Machine-learning estimates, not calculations

HfO2 (Pca21), Re on Hf's site next to interstitial Be by estimated HSE06 => pairing energy ((Re$_{\mathrm{Hf}}$–Be$_{\mathrm{i}}$)[2+] from Re$_{\mathrm{Hf}}$[0] + Be$_{\mathrm{i}}$[2+], energy cost of separating the pair) 0.33 eV
alpha-aluminum oxide, Ca dopant on an Al site paired with a Hf dopant on an Al site by ML-predicted HSE06 => pairing energy (p-type limit, E$_F$ = E$_v$, energy cost of separating the pair) -0.18 eV